Approximate values from a learned model (not first-principles results).

[ML-PBEsol] PdZr3Te6 (P-31m): ρ(300 K) = 94 μΩ·cm
[ML-r2SCAN] rhombohedral Ti₂Mn₈ZnC₆ (R-3m, no. 166): ρ(300 K) = 74 μΩ·cm
[ML-r2SCAN] NbPdCu (P-6m2): ρ(300 K) = 13.5 μΩ·cm
[ML-r2SCAN] hexagonal Pr₂Co₉B₆ (P6/mmm, no. 191): ρ(300 K) = 17.6 μΩ·cm
[ML-r2SCAN] rhombohedral Zr₅C₃As₂ (R-3m, no. 166): ρ(300 K) = 29.2 μΩ·cm
[ML-PBEsol] Fe6Co4SiGeRu4 (Im-3m): ρ(300 K) = 19.9 μΩ·cm
[ML-r2SCAN] tetragonal Ti₈GaC₄ (I4/m, no. 87): ρ(300 K) = 53 μΩ·cm
[ML-r2SCAN] tetragonal BaZnGaGe₂ (I-4m2, no. 119): ρ(300 K) = 35.0 μΩ·cm
[ML-r2SCAN] Y5S7 (C2/m): ρ(300 K) = 77 μΩ·cm
[ML-PBEsol] tetragonal Zr₂Zn₂Ga₂₁Ni₁₂ (I4/mcm, no. 140): ρ(300 K) = 29.9 μΩ·cm
[ML-r2SCAN] trigonal ZrHfC (P-31m, no. 162): ρ(300 K) = 27.6 μΩ·cm
[ML-r2SCAN] trigonal Sm₃MgBiS₂ (P-3m1, no. 164): ρ(300 K) = 58 μΩ·cm
[ML-r2SCAN] orthorhombic NbVNi (Amm2, no. 38): ρ(300 K) = 131 μΩ·cm
[ML-r2SCAN] monoclinic HfZr₂Al₃CuAg₂ (P2₁/m, no. 11): ρ(300 K) = 56 μΩ·cm
[ML-r2SCAN] orthorhombic ZnAg₄Po₂Au₂ (Pmmm, no. 47): ρ(300 K) = 29.0 μΩ·cm
[ML-PBEsol] tetragonal Ta₂₁Nb₃₂GaSn₇W₃ (P4/mmm, no. 123): ρ(300 K) = 61 μΩ·cm
[ML-r2SCAN] monoclinic AlSnGeAu₆ (C2/m, no. 12): ρ(300 K) = 23.0 μΩ·cm
[ML-PBEsol+SOC] tetragonal LaNi₂Si₂ (I4/mmm, no. 139): ρ(300 K) = 25.8 μΩ·cm
[ML-PBEsol+SOC] Zr2Ti4Ga11Ni5Pb (R-3m): ρ(300 K) = 61 μΩ·cm
[ML-r2SCAN] orthorhombic LuMo₂Cu₂Fe (Cmmm, no. 65): ρ(300 K) = 37.9 μΩ·cm
[ML-r2SCAN] tetragonal Ta₂RuSi (P4₂/n, no. 86): ρ(300 K) = 106 μΩ·cm
[ML-r2SCAN] Bi4Sb8Pd9Rh6 (Fmmm): ρ(300 K) = 52 μΩ·cm
[ML-PBEsol+SOC] PdCd (P21): ρ(300 K) = 6.5 μΩ·cm
[ML-PBEsol] cubic MgZr₃Al₃B₃ (Fd-3m, no. 227): ρ(300 K) = 57 μΩ·cm
[ML-r2SCAN] tetragonal RhBi₄ (I4/mmm, no. 139): ρ(300 K) = 59 μΩ·cm
[ML-r2SCAN] orthorhombic La₂SnN (Cccm, no. 66): ρ(300 K) = 84 μΩ·cm
[ML-PBEsol] Mo21Cu2B6 (Fm-3m): ρ(300 K) = 62 μΩ·cm
[ML-r2SCAN] rhombohedral Mn₁₂Al₅Bi₃As₄ (R-3m, no. 166): ρ(300 K) = 88 μΩ·cm
[ML-r2SCAN] Ca2AgGaN (P21/m): ρ(300 K) = 32.5 μΩ·cm
[ML-r2SCAN] orthorhombic ZrNi₅B₂ (Immm, no. 71): ρ(300 K) = 18.0 μΩ·cm
[ML-PBEsol+SOC] cubic InSr₂ (Pa-3, no. 205): ρ(300 K) = 114 μΩ·cm
[ML-r2SCAN] tetragonal MgAg₉Zn₂ (P4/mmm, no. 123): ρ(300 K) = 4.32 μΩ·cm